Estimated by a model fitted to DFT

| Crystal | Theory | Remark | Work of separation [J/m²] |
|---|---|---|---|
| Sc(0001) on Ti-ended Ti5Si3(0001) (Mn5Si3 structure) | ML-predicted r²SCAN+rVV10 | this method has passed no lab check, and failed one on pairs that react | 2.85 |
| Mo3B2 (110) [P4/mbm] on a SrH2 (011) [Pnma] substrate | ML-predicted r²SCAN+rVV10 | this method failed a lab check: work of separation | 1.88 |
| Fm-3m ZrN(100) on R-3m RbLaO2(0001) | ML-predicted r²SCAN+rVV10 | this method failed a lab check: work of separation | 0.26 |
| NbSi2 (10-10) [P6_222] on a SrTiO3 (100) [Pm-3m] substrate | ML-predicted r²SCAN+rVV10 | this method failed a lab check: work of separation | 2.07 |
| CoSn2 (110) [I4/mcm] on a Ca2Si (001) [Pnma] substrate | ML-predicted r²SCAN+rVV10 | this method failed a lab check: work of separation | 1.51 |
| TaO2 (100) [P4_2/mnm] on a CaPdF6 (01-12) [R-3] substrate | ML-predicted r²SCAN+rVV10 | this method failed a lab check: work of separation | 3.53 |
| NbP (101) [I4_1md] on a Na (110) [Im-3m] substrate | ML-predicted r²SCAN+rVV10 | - | 1.72 |
| Cu3Al (021) [Pmmn] on a BaSnO3 (100) [Pm-3m] substrate | ML-predicted r²SCAN+rVV10 | this method failed a lab check: work of separation | 1.96 |
| NiGe (001) [Pnma] on a FePd (001) [P4/mmm] substrate | ML-predicted r²SCAN+rVV10 | - | 3.45 |
| Pm-3m Fe4N(100) on P6/mmm YGa2(0001) | ML-predicted r²SCAN+rVV10 | - | 3.37 |
| Cmmm Ta5B6(010) on Cmcm HfSi2(010) | ML-predicted r²SCAN+rVV10 | - | 4.65 |
| P-3m1 SiTe2(0001) on R-3m KBiS2(10-14) | ML-predicted r²SCAN+rVV10 | this method failed a lab check: work of separation | 0.32 |